# Neural-network predictions for known or invented materials (not calculations)

Calculations on C18H16N6 (P21/c) with ML-r²SCAN+rVV10 yield a hole mass of 7 m_e.